Estimates, from a fitted model

Columns: ML-estimated band gap E_g [electron-volts]; ML-estimated thermal conductivity k [W/mK]; ML-estimated bulk modulus [gigapascals]
KZn3InSe2S3 = 2.62 1.41 41.1
EuCdSnS4 = 2.22 1.27 43.5
Cs0.5Ag0.5Tl2I3 = 2.53 0.196 15.1
CaAg2O2 = 2.66 2.07 90
TlDy0.95Er0.05S2 = 2.00 1.12 48.8
Pr₂P₀.₁N₀.₉Cl₃ = 3.51 1.25 53
NaInS₁.₉₄Te₀.₀₆ = 2.78 1.55 45.6
CsTmO2 = 4.82 2.11 87
Cs₄Zn₃HgO₆ = 3.10 0.90 45.7
Rh₂S₃O₁₂ = 2.56 6.5 62
Si₀.₉₅Ge₀.₀₅O₂ = 8.18 4.72 43.5
RbZnBr₃ = 4.93 0.53 13.5
Sn₀.₉₆Co₀.₀₄O₂ = 3.69 55 213
R3̄m BiSiSe = 0.64 2.62 30.2
HgBr₀.₆I₀.₄ = 2.44 0.382 16.0
Sr₃Al₀.₁₂Ga₁.₈₈Te₂S₄ = 2.09 0.83 42.6